Surrogate-model predictions

* cubic YMg(100) deposited on cubic Mo<sub>3</sub>Ge(100): ML-predicted r²SCAN+rVV10 work of separation 3.01 J/m²
* cubic NbN(100) deposited on trigonal BaMg<sub>2</sub>As<sub>2</sub>(0001): ML-predicted r²SCAN+rVV10 (remark: this method failed a lab check: work of separation) work of separation 0.94 J/m²
* orthorhombic ZrSi<sub>2</sub>(021) deposited on cubic Co<sub>2</sub>MnSn(111): ML-predicted r²SCAN+rVV10 work of separation 4.13 J/m²
* Pm-3m PaIr3(100) on I4/mcm RbN3(112): ML-predicted r²SCAN+rVV10 (remark: this method failed a lab check: work of separation) work of separation 0.9 J/m²
* rhombohedral PdCoO<sub>2</sub>(01-12) deposited on cubic Cr(100): ML-predicted r²SCAN+rVV10 work of separation 3.41 J/m²
* film of V(110) on SnO<sub>2</sub>(100): ML-predicted r²SCAN+rVV10 (remark: this method failed a lab check: a work of adhesion's change between two substrates) work of separation 5.22 J/m²
* tetragonal MoSi<sub>2</sub>(101) deposited on orthorhombic Sr<sub>2</sub>Si(010): ML-predicted r²SCAN+rVV10 (remark: this method failed a lab check: work of separation) work of separation 2.13 J/m²
* cubic TaIr<sub>3</sub>(111) deposited on cubic Mg<sub>2</sub>Sn(110): ML-predicted r²SCAN+rVV10 (remark: this method failed a lab check: work of separation) work of separation 2.78 J/m²
* tetragonal NbP(001) deposited on orthorhombic CuTe(001): ML-predicted r²SCAN+rVV10 work of separation 2.21 J/m²
* cubic CoGa(110) deposited on cubic Rb<sub>2</sub>O(110): ML-predicted r²SCAN+rVV10 (remark: this method failed a lab check: work of separation) work of separation 1.01 J/m²
* tetragonal TiAl(101) deposited on orthorhombic Cu<sub>2</sub>SnTe<sub>3</sub>(101): ML-predicted r²SCAN+rVV10 work of separation 1.87 J/m²
* hexagonal AlN(10-10) deposited on cubic ZnRh<sub>2</sub>O<sub>4</sub>(111): ML-predicted r²SCAN+rVV10 work of separation 2.98 J/m²
* tetragonal ScPO<sub>4</sub>(100) deposited on cubic K<sub>2</sub>PdCl<sub>6</sub>(111): ML-predicted r²SCAN+rVV10 work of separation 0.51 J/m²
* orthorhombic Ru<sub>2</sub>Si(010) deposited on cubic AuZn(100): ML-predicted r²SCAN+rVV10 work of separation 3.21 J/m²
* hexagonal CrSb(10-10) deposited on orthorhombic Cr<sub>3</sub>C<sub>2</sub>(101): ML-predicted r²SCAN+rVV10 work of separation 2.55 J/m²
* hexagonal MoP(0001) deposited on orthorhombic Si<sub>2</sub>N<sub>2</sub>O(100): ML-predicted r²SCAN+rVV10 (remark: this method failed a lab check: work of separation) work of separation 3.21 J/m²
* orthorhombic Sb<sub>2</sub>Se<sub>3</sub>(100) deposited on tetragonal CaGeN<sub>2</sub>(001): ML-predicted r²SCAN+rVV10 work of separation 0.68 J/m²
* Im-3m Li(110) on Cmcm CsCuO(010): ML-predicted r²SCAN+rVV10 (remark: this method failed a lab check: work of separation) work of separation 0.63 J/m²
* I-42m Cu2CdSnTe4(101) on F-43m GaN(110): ML-predicted r²SCAN+rVV10 work of separation 0.77 J/m²
* cubic Na(100) deposited on orthorhombic BaSiO<sub>3</sub>(001): ML-predicted r²SCAN+rVV10 (remark: this method failed a lab check: work of separation) work of separation 0.41 J/m²
* Pm-3m AuZn(110) on Pmmn RuB2(100): ML-predicted r²SCAN+rVV10 work of separation 2.72 J/m²
* P-3m1 Zr5Te6(11-20) on Fd-3m Ge(111): ML-predicted r²SCAN+rVV10 (remark: this method failed a lab check: work of separation) work of separation 1.64 J/m²
* cubic TiW(100) [bcc (100)] deposited on cubic CeO<sub>2</sub>(110): ML-predicted r²SCAN+rVV10 (remark: this method failed a lab check: work of separation) work of separation 2.94 J/m²
* tetragonal CaHBr(001) deposited on orthorhombic Bi<sub>2</sub>GeO<sub>5</sub>(110): ML-predicted r²SCAN+rVV10 work of separation 0.16 J/m²
* cubic ScPt<sub>3</sub>(100) deposited on orthorhombic NiB(111): ML-predicted r²SCAN+rVV10 work of separation 3.82 J/m²
* hexagonal Nd(0001) deposited on rhombohedral Ga<sub>2</sub>O<sub>3</sub>(01-12): ML-predicted r²SCAN+rVV10 (remark: this method failed a lab check: work of separation) work of separation 2.45 J/m²
* cubic FeRh(100) deposited on tetragonal InGaAs<sub>2</sub>(100) [zincblende (110)]: ML-predicted r²SCAN+rVV10 (remark: this method failed a lab check: work of separation) work of separation 2.33 J/m²
* P63/mmc Ti(0001) on Pm-3m LaMg(110): ML-predicted r²SCAN+rVV10 work of separation 2.6 J/m²
* film of Pd(001) on V<sub>2</sub>C(111): ML-predicted r²SCAN+rVV10 (remark: this method has passed no lab check, and failed one on pairs that react) work of separation 4.22 J/m²
* hexagonal ZnS(10-10) deposited on tetragonal Ag<sub>2</sub>ZnSnS<sub>4</sub>(110): ML-predicted r²SCAN+rVV10 work of separation 0.54 J/m²
* tetragonal Pa(110) deposited on hexagonal Ta<sub>2</sub>AlC(0001): ML-predicted r²SCAN+rVV10 work of separation 4.59 J/m²
* cubic SrHg(100) deposited on cubic Pd(111): ML-predicted r²SCAN+rVV10 work of separation 3.02 J/m²